Crystal, Symmetry, Method, Width of hyperbolic range [eV]
Si6SbTe3S2, C2/m, ML-r2SCAN+rVV10, 0.196